Values estimated by a neural network for possibly hypothetical materials:

Formula, Space group, Method, ρ(300 K) [μΩ-cm]
SrNiIn3, I4mm, ML-PBEsol+SOC, 15.6
Y₂InGe₃, "P3̄m1, trigonal", ML-DFT-PBEsol, 48
Ca2Au, Pnma, ML-DFT-r2SCAN, 28.7
Mn₁₇Fe₁₂, "I4̄3m, cubic", ML-DFT-r2SCAN, 119
La₆SiN₅, "C2/m, monoclinic", ML-DFT-r2SCAN, 107
CTcBi, "P4/nmm, tetragonal", ML-DFT-r2SCAN, 30.6
HfAgGa₄, "I4/mmm, tetragonal", ML-DFT-r2SCAN, 15.1
LaAg, P63/mmc, ML-DFT-PBEsol, 65